Output of a DFT surrogate for materials that may not exist

[ML-r2SCAN] tetragonal Ag1 La1 Sc2 (space group No. 123): colour parameter L* = 82
[ML-r2SCAN+rVV10] Pm-3m VRh3 (110)/Fm-3m KCl (100): interface dipole Δ = 2.2 eV
[ML-r2SCAN] monoclinic C4 Ir1 Pt1 S4 Ti12 (space group No. 6): real part of the dielectric function at 633 nm = 1
[ML-r2SCAN] monoclinic Ga12 In6 La3 O44 Sc9 (space group No. 4), at T = 300 K: median heat-carrier MFP = 67 nm